A fitted model's guesses (not simulated directly)

CaRuIrB2 (I-4m2) by ML-DFT-r2SCAN -> estimated band gap 0.00 eV
Ca5Si3 (P63/mcm), (0001) surface by ML-DFT-r2SCAN -> adsorption energy of F by r2SCAN -3.00 eV
Ba₂Ge (0001) surface (P6̄2m) by ML-DFT-r2SCAN -> surface energy 0.47 J/m2
YRh₂ on an InAlP₂ (110) substrate by ML-DFT-r2SCAN -> interface energy -0.09 J/m²
BaO (100)/La₂Pd₂O₅ (110) heterojunction by ML-r²SCAN+rVV10 with HSE06 band edges -> valence offset (film less substrate) -0.03 eV
Bi (0001) deposited on TaAs₂ (100), coincidence cell 4 by ML-r²SCAN+rVV10 (remark: this method failed a lab check) -> work of separation 0.93 J/m²
RbAgO (I4/mmm), (110) surface, from the bulk band edges by ML-DFT-r2SCAN -> ionization energy 3.33 eV
Ca₆PtO₈ (Pmn2₁) by ML-DFT-r2SCAN -> mean lattice thermal conductivity with one isotope of each element at 300 K by the Boltzmann equation in r2SCAN 6.6 W/(m K)